# Properties predicted by machine learning (not calculations)

Formula & Space group & System & Theory & Remark & Result \\
\hline
K2Rb2PoSe5 & P-1 & - & ML-r2SCAN+rVV10 shifted to the HSE06 gap & - & RI at 589 nm (along c) 2.91 \\
ZrCu$_5$Al$_6$ & P$\bar{3}$m1, #164 & - & ML-r²SCAN & - & spin polarisation P(E$_F$) 2 % \\
Au$_2$Ni$_2$O$_5$ & P2/c, #13 & - & ML-r²SCAN & - & E$_{coh}$ 3.96 eV atom⁻¹ \\
Ba$_2$ZnZr$_2$O$_7$ & P$\bar{4}$2$_1$m, #113 & point defect Li$_{\mathrm{Zn}}$ & ML-r2SCAN with HSE06 band edges & further charges may be stable & trap depth E$_c$ − E$_t$ (0/-1) 4.16 eV \\